Machine-learning estimates, not calculations

ML-estimated HSE06 run on monoclinic ZrO2 (P21/c), In on Zr's site next to interstitial F (remark: shallow levels aren't counted) finished: location of ε(0/-2) above the valence band edge = 1.69 eV
estimated HSE06 run on β-Ga2O3, interstitial Co paired with interstitial F finished: binding energy for Co_i(+1) + F_i(-1) → Co_i–F_i(0) = 0.7 eV
estimated HSE06 run on zinc-blende GaSb, F_Sb-Nb_Ga pair finished: binding energy (positive if they attract) (between neutral defects) = 0.6 eV
surrogate r2SCAN run on α-Al2O3, Ag interstitial in charge state 0 finished: migration barrier = 1.32 eV